Estimates, from a fitted model

# ML-estimated electron work function [eV]; ML-estimated Debye temperature θ_D [kelvins]
Si0.96Ge0.04: 4.93 598
orthorhombic BaMg0.98Zr0.02Ge (Pnma): 1.96 243
Ga1.98Ge0.02O3: 3.61 562
cubic Br3CNNa6Sn (Pm-3m): 3.43 217
YBiCl6: 5.20 166
ReTmBi4: 3.95 152
ZnAl6: 4.23 414
Mg(FeGe)2: 4.31 368